Rough figures, taken from calculations and perturbed at random.

The approximate r2SCAN meta-GGA result for the metastable (2−/−) CTL above the VBM of $\mathrm{Ca_{Al}}$–$\mathrm{Ge_{Al}}$ in wurtzite aluminium nitride (P6$_{3}$mc) is 3.91 eV.
At the approximate HSE06 hybrid DFT level, the metastable (0/+) CTL above the VBM for $\mathrm{V_{Ga}}$–$\mathrm{H_{i}}$ in monoclinic InGaZnO$_{4}$ (indium gallium zinc oxide) (P2/m, ordered alloy) (remark: the host may rearrange around v_Ga–H_i(+1); the host may rearrange around v_Ga–H_i(0)) is 1.64 eV.
At the approximate HSE06 hybrid DFT level, the metastable (3−/2−) CTL above the VBM for Li on Al's site next to interstitial H in wurtzite AlN (P63mc) is 3.44 eV.
Based on approximate HSE06 hybrid DFT, the metastable (0/+) CTL above the VBM for In on Hf's site next to S on O's site in monoclinic HfO2 (P21/c) (remark: a level of In_Hf–S_O may be missing) is estimated at 2.63 eV.
The metastable (0/+) CTL above the VBM for $\mathrm{Sc_{Mg}}$–$\mathrm{H_{i}}$ in rock-salt magnesia, according to approximate HSE06 hybrid DFT, is 2.99 eV.
The metastable (0/+) CTL above the VBM for $\mathrm{Zr_{Hf}}$–$\mathrm{O_{i}}$ in polar orthorhombic hafnium dioxide (Pca2$_{1}$), according to approximate HSE06 hybrid DFT, is 1.2 eV.
The approximate r2SCAN meta-GGA number for the metastable (2−/−) CTL above the VBM of $\mathrm{Cl_{Te}}$–$\mathrm{Cl_{Te}}$ in cubic ZnTe (zinc telluride) (F-43m) (remark: the host may rearrange around Cl_Te–Cl_Te(-2)) is about 1.63 eV.
The approximate HSE06 hybrid DFT data give the metastable (4−/3−) CTL above the VBM for $\mathrm{C_{O}}$–$\mathrm{C_{O}}$ in quartz (silicon dioxide) (P3$_{2}$21) (remark: C_O–C_O(-4) may not be converged) as about 6.87 eV.
At the approximate HSE06 hybrid DFT level, the metastable (3+/4+) CTL above the VBM for $\mathrm{Cl_{O}}$–$\mathrm{V_{O}}$ in monoclinic zirconium oxide (P2$_{1}$/c) is about 0.23 eV.
Checked the approximate HSE06 hybrid DFT metastable (−/0) CTL above the VBM for $\mathrm{Al_{Si}}$–$\mathrm{N_{O}}$ in tetragonal ZrSiO$_{4}$ (zirconium orthosilicate) (I4$_{1}$/amd) and got 1.9 eV.
